{"formula": "Ge–As–S glass (33 at.% Ge, 13 at.% As and 54 at.% S)", "xc": "an ML model of a learned potential", "density [g cm⁻³]": 3.20}
{"formula": "SiSrLaOx glass (Si:Sr:La = 57:26:17)", "xc": "an ML model of a learned potential", "density [g cm⁻³]": 3.69}
{"formula": "amorphous Ge26As12S45Te17", "xc": "an ML model of a learned potential", "density [g cm⁻³]": 3.57}
{"formula": "amorphous Si91Sc9 oxynitride with 23% N", "xc": "an ML model of a learned potential", "density [g cm⁻³]": 2.55}
{"formula": "amorphous Al12Ge5As83", "xc": "an ML model of a learned potential", "density [g cm⁻³]": 4.42}
{"formula": "LaSiTiOx glass (La:Si:Ti = 50:40:10)", "xc": "an ML model of a learned potential", "density [g cm⁻³]": 4.69}
{"formula": "SiYAlOx glass (Si:Y:Al = 68:27:5)", "xc": "an ML model of a learned potential", "density [g cm⁻³]": 3.03}
{"formula": "Ga–Se glass (17 at.% Ga and 83 at.% Se)", "xc": "an ML model of a learned potential", "density [g cm⁻³]": 4.30}
{"formula": "Ge–Te–S glass (30 at.% Ge, 49 at.% Te and 21 at.% S)", "xc": "an ML model of a learned potential", "density [g cm⁻³]": 4.63}
{"formula": "Si-La-Y-O-N glass (cation ratio Si:La:Y = 46:41:13, N/(N+O) = 0.33)", "xc": "an ML model of a learned potential", "density [g cm⁻³]": 4.83}
{"formula": "GeTiTaOx glass (Ge:Ti:Ta = 78:14:8)", "xc": "an ML model of a learned potential", "density [g cm⁻³]": 3.58}
{"formula": "amorphous Se94La6 oxide", "xc": "an ML model of a learned potential", "density [g cm⁻³]": 3.84}
{"formula": "Al-Ge-Ta-O-N glass (cation ratio Al:Ge:Ta = 54:31:15, N/(N+O) = 0.29)", "xc": "an ML model of a learned potential", "density [g cm⁻³]": 4.35}
{"formula": "Si-Al-O-N glass (cation ratio Si:Al = 83:17, N/(N+O) = 0.19)", "xc": "an ML model of a learned potential", "density [g cm⁻³]": 2.47}
{"formula": "LaSiAlOx glass (La:Si:Al = 54:29:17)", "xc": "an ML model of a learned potential", "density [g cm⁻³]": 4.83}
{"formula": "amorphous La64Si23Al13 oxynitride with 39% N", "xc": "an ML model of a learned potential", "density [g cm⁻³]": 5.33}